Machine-learning estimates, not calculations

According to estimated HSE06, an extra, interstitial Mn atom beside a H atom at an interstitial site in monoclinic HfO2 (remark: shallow levels aren't counted) has an energy of the +4/+3 transition above the valence band top of 1.81 eV.
According to ML-predicted HSE06, Li at a site normally held by Zr and La at a site normally held by Hf side by side in Hf0.5Zr0.5O2 in hafnia's polar orthorhombic form, with Hf and Zr in alternate (001) planes (remark: shallow levels aren't counted) has a -1/-2 ionization level above the VBM of 1.46 eV.
According to estimated HSE06, one H atom in place of a host C atom in the first coordination shell of the Mn_i defect in 4H-SiC (remark: shallow levels aren't counted) has a position of the 0/-1 level above the VBM of 2.51 eV.